{"compound": "Ti6Ir5Au", "space_group": "P-1, no. 2", "method": "ML-DFT (r2SCAN)", "G [GPa]": 82}
{"compound": "NiThWN4", "space_group": "P-1, no. 2", "method": "ML-DFT (r2SCAN)", "estimated band gap E_g [eV]": 1.14}
{"compound": "Ba5Se4S", "space_group": "Immm", "system": "As on Se's site, in the growth that favours it most", "method": "ML-r2SCAN+rVV10 with HSE06 band edges", "remark": "further charges may be stable", "defect formation energy at mid-gap [eV]": 0.83}
{"compound": "Sc7MoN8", "space_group": "Imm2", "method": "ML-DFT (r2SCAN)", "heat of formation [eV per atom]": -1.97}